Surrogate-model predictions

When Cmcm ScSi(010) on a Pm-3m TbHg(100) substrate is calculated with ML-r2SCAN+rVV10, the work of separation is 2.2 J/m².
We ran ML-r2SCAN+rVV10 on Fm-3m NaI(110) on a P6_3/mmc LiO(10-12) substrate and found that its work of separation is 0.77 J/m².
When Pm-3m Ni3Ge(100) on I41/amd Mo2N(001) is calculated with ML-r2SCAN+rVV10, the work of separation is 4.04 J/m².
When Fm-3m Al(100) on a P6_3/mcm Sc5Si3(0001) substrate is calculated with ML-r2SCAN+rVV10, the work of separation is 2.46 J/m².
We ran ML-r2SCAN+rVV10 on P4/mmm MnIr(112) on P63/mmc TlInS2(0001) (remark: this method failed a lab check: work of separation) and found that its work of separation is 1.02 J/m².
When P6/mmm YbSi2(11-20) on a P4/mmm BaNb4O6(001) substrate is calculated with ML-r2SCAN+rVV10, the work of separation is 1.43 J/m².
We ran ML-r2SCAN+rVV10 on I4_1/a BaMoO4(101) on an I4_1/a SrAu2O4(112) substrate and found that its work of separation is 0.56 J/m².
When Pnma Ni2Si(100) on a C2/m NbTe2(10-1) substrate is calculated with ML-r2SCAN+rVV10, the work of separation is 1.68 J/m².
We ran ML-r2SCAN+rVV10 on Au(111) bonded to MgF2(110) (remark: this method failed a lab check: a work of adhesion's change between two substrates) and found that its work of separation is 0.45 J/m².
When Pm-3m TmTl(100) on a Cmcm TiSi2(021) substrate is calculated with ML-r2SCAN+rVV10, the work of separation is 3.11 J/m².
We ran ML-r2SCAN+rVV10 on Fm-3m Ag(110) on Pbam Ru5Si3(110) and found that its work of separation is 3 J/m².
When Pm-3m Pd3Sn(111) on a P6_3/mmc Nd(0001) substrate is calculated with ML-r2SCAN+rVV10, the work of separation is 3 J/m².
We ran ML-r2SCAN+rVV10 on CuAu(101) on BaO(110) (rock salt structure) (remark: this method failed a lab check: a work of adhesion's change between two substrates) and found that its work of separation is 0.99 J/m².
When Pnnm CuSe2(010) on Ima2 Ca2Al2O5(010) is calculated with ML-r2SCAN+rVV10 (remark: this method failed a lab check: work of separation), the work of separation is 0.84 J/m².
We ran ML-r2SCAN+rVV10 on R-3m B6P(10-11) on a Fd-3m MgRh2O4(110) substrate and found that its work of separation is 3.6 J/m².
When Pnma IrGe(001) on a Pm-3m CsPbF3(100) substrate is calculated with ML-r2SCAN+rVV10 (remark: this method failed a lab check: work of separation), the work of separation is 0.7 J/m².
We ran ML-r2SCAN+rVV10 on P6_3/mmc Cd(10-10) on a P4/mcc NbTe4(110) substrate and found that its work of separation is 0.59 J/m².
When I-42d CuInTe2(110) on Pm-3m BaZrO3(110) is calculated with ML-r2SCAN+rVV10, the work of separation is 0.97 J/m².
We ran ML-r2SCAN+rVV10 on I4_1/amd Mo2N(101) on an I4/mmm La2O2Te(103) substrate (remark: this method failed a lab check: work of separation) and found that its work of separation is 1.95 J/m².
We ran ML-r2SCAN+rVV10 on R-3c LaAlO3(10-14) on Pca21 ZrO2(110) and found that its work of separation is 2.49 J/m².
We ran ML-r2SCAN+rVV10 on I4/mmm TiAl3(001) on Fm-3m NiSi2(111) and found that its work of separation is 2.93 J/m².
We ran ML-r2SCAN+rVV10 on Cd(0001) bonded to ZrSi(210) (remark: this method has passed no lab check, and failed one on pairs that react) and found that its work of separation is 1.54 J/m².
When Pm-3m CsPbCl3(110) on a Fm-3m BaO(100) substrate is calculated with ML-r2SCAN+rVV10, the work of separation is 0.35 J/m².
When Fm-3m TaN(100) on a Fd-3m Ge(100) substrate is calculated with ML-r2SCAN+rVV10 (remark: this method failed a lab check: work of separation), the work of separation is 1.72 J/m².